ML-r²SCAN with HSE06 band edges predicts that Mg at the Al position in yttrium aluminium monoclinic (Y₄Al₂O₉) (remark: further charges may be stable) has a trap level E_t − E_v (0/−) of 1.5 eV.

ML-HSE06 predicts that Ir at the Sb position in gallium aluminum antimonide GaAl₄Sb₅ [Imm2] (remark: further charges may be stable) has a trap level E_t − E_v (0/−) of 0.5 eV.